Rough figures, taken from calculations and perturbed at random

Compound, Space group, System, Functional, Remark, Result
monoclinic ordered Hf₀.₅Zr₀.₅O₂, "Pc, #7", "F(O)-V(Zr) pair, ordered alloy", approximate HSE06, the host may rearrange around F_O–v_Zr(0); F_O–v_Zr can rearrange into a lower defect; v_Zr(0) can rearrange into a lower defect; the host may rearrange around v_Zr(0); v_Zr can rearrange into a lower defect, E_bind for neutral pair from neutral constituents (> 0 is attractive) 4.98 eV
ferroelectric orthorhombic HfO₂, -, V(O)-Hᵢ pair, approximate HSE06, -, E_bind for (V(O)-Hᵢ)[3-] formed from V(O)[2-] + Hᵢ[-] (> 0 is attractive) 0.23 eV